At the ML-DFT (r2SCAN) level, SrIn (space group #152) shows an estimated band gap of 0.00 eV.
At the ML-DFT (r2SCAN) level, Hf3Zr3FeBi2 (space group P-62m) shows an estimated band gap of 0.00 eV.
At the ML-DFT (r2SCAN) level, MnNi2Au (space group #123) shows an estimated band gap of 0.00 eV.
According to ML-r2SCAN+U, Li2V6Cu9O20 (space group #160) has an estimated band gap of 0.08 eV.
According to ML-r2SCAN+rVV10, CuFe2HfC2O4F12 (space group #12) has an estimated band gap of 1.55 eV.
At the ML-DFT (r2SCAN) level, Nb3Rh (space group #131) shows an estimated band gap of 0.00 eV.
At the ML-DFT (r2SCAN) level, Ti3Cu3O16 (space group #121) shows an estimated band gap of 0.00 eV.
According to ML-DFT (r2SCAN), RbZn11 (space group #141) has an estimated band gap of 0.00 eV.